compound  symmetry  system  theory  result
CsLi4Eu3B9S19  P2_1, monoclinic  300 K  ML-r2SCAN+rVV10  lattice heat diffusivity 0.43 mm²/s
Ti3Mn2Rh  P-3m1, trigonal  -  ML-r2SCAN  C44 67.5 GPa